Rough figures, taken from calculations and perturbed at random

We ran approximate HSE06 on C on O's site next to Hf on In's site in bixbyite In2O3 (remark: at or just beyond a band edge in HSE06) and found that its 0/-1 thermodynamic level (from VBM) is 2.93 eV.

When Si on B's site next to a vacancy of B in h-BN [P63/mmc] is calculated with approximate HSE06, the ε(0/-1) referenced to the valence band edge is 2.88 eV.

We ran approximate HSE06 on the 1NN complex of substitutional Au on the Si site with Ga on the Si sublattice in silicon (remark: at or just beyond a band edge in HSE06) and found that its ε(+2/+1) − E_V is 0.42 eV.

We ran approximate HSE06 on Cd on Ga's site next to Cd on Ga's site in wurtzite GaN [P63mc] and found that its energy of the 0/-1 transition above the valence band top is 0.73 eV.

We ran approximate HSE06 on Ba in place of one Zr atom in monoclinic ZrO2 [P21/c] (remark: the host may rearrange around Ba_Zr(0)) and found that its transition level above valence band (0/-2) is 1.28 eV.

When a vacant O site in bixbyite Y2O3 is calculated with approximate HSE06, the E(0/-1) − E_VBM is 5.44 eV.

When a complex of silver at a cadmium site and sodium at a cadmium site in zinc-blende CdTe is calculated with approximate HSE06, the ε(0/-2) − E_V is 0.42 eV.

We ran approximate HSE06 on F on O's site next to a vacancy of Si in hafnon, HfSiO4 (remark: F_O–v_Si(+1) can rearrange into a lower defect; the host may rearrange around F_O–v_Si(+1); the host may rearrange around F_O–v_Si(0); F_O–v_Si can rearrange into a lower defect) and found that its +1/0 level, VBM-referenced is 1.73 eV.